Estimated by a model fitted to DFT

Ni3S2(10-11) deposited on Bi2In4S9(100) was studied in ML-estimated r²SCAN+rVV10 (remark: this method failed a lab check: work of separation), where its W_sep equals 0.6 J/m^2.
Within ML-estimated r²SCAN+rVV10, LaMg3(110) deposited on Nb3Au(100) is found to have a W_sep of 2.7 J/m^2.
Within ML-estimated r²SCAN+rVV10, Nb2C(100) deposited on Nb2B3(010) is found to have a W_sep of 4.6 J/m^2.
Within ML-estimated r²SCAN+rVV10, WP2(010) deposited on Zn2PN3(100) (remark: this method failed a lab check: work of separation) is found to have a W_sep of 0.7 J/m^2.
TiAl3(001) deposited on HoTl(100) was studied in ML-estimated r²SCAN+rVV10, where its W_sep equals 2.9 J/m^2.
Within ML-estimated r²SCAN+rVV10, CaGa2As2(10-14) deposited on CaCd2Sb2(0001) is found to have a W_sep of 0.9 J/m^2.
Within ML-estimated r²SCAN+rVV10, Ca(001)/Nb-terminated NbB2(0001) (remark: this method has passed no lab check, and failed one on pairs that react) is found to have a W_sep of 2 J/m^2.
Within ML-estimated r²SCAN+rVV10, P4/nmm AcOBr(001) on P42/mnm ZnSb2O6(100) is found to have a W_sep of 0.4 J/m^2.
Te(10-10) deposited on Rb2S3(100) was studied in ML-estimated r²SCAN+rVV10, where its W_sep equals 0.3 J/m^2.
MoC(10-10) deposited on CaZrO3(010) was studied in ML-estimated r²SCAN+rVV10 (remark: this method failed a lab check: work of separation), where its W_sep equals 1.6 J/m^2.
Within ML-estimated r²SCAN+rVV10, R3m NiS(10-11) on Im-3m Nb(100) is found to have a W_sep of 4.5 J/m^2.
P63/mmc Zr(10-10) on P-6m2 TaN(11-20) was studied in ML-estimated r²SCAN+rVV10, where its W_sep equals 5 J/m^2.
Na(110) deposited on Ir3Ge7(110) was studied in ML-estimated r²SCAN+rVV10, where its W_sep equals 1.5 J/m^2.
Within ML-estimated r²SCAN+rVV10, Pm-3m TmTl(111) on Pm-3m YPd3(111) is found to have a W_sep of 2.6 J/m^2.
CoB(001) deposited on ZrTe(10-11) was studied in ML-estimated r²SCAN+rVV10, where its W_sep equals 3.5 J/m^2.
Pb(001)/diamond-type C(111) was studied in ML-estimated r²SCAN+rVV10 (remark: this method failed its lab check), where its W_sep equals 0.5 J/m^2.